Estimates, from a fitted model

For each compound: ML-estimated elastic constant C11 [gigapascals]; ML-estimated energy of formation [eV/at.]; ML-estimated highest phonon frequency [cm⁻¹]; ML-estimated Youngs modulus [GPa]; ML-estimated Debye θ [K]
Ba2La2GeO7: 160 -3.2 710 116 353
Pt5SiB2: 300 -0.39 660 167 240
Nb0.4Mo0.6: 390 -0.12 270 246 389
LaO12: 40 -0.55 1400 27.8 242
CeB2Pt2C: 310 -0.66 1200 231 351
Nb5Te2: 260 -0.30 250 199 334
Al0.8Co6.32Ni0.264W0.616: 260 -0.10 340 235 437
AlClO4: 90 -1.1 1100 54 396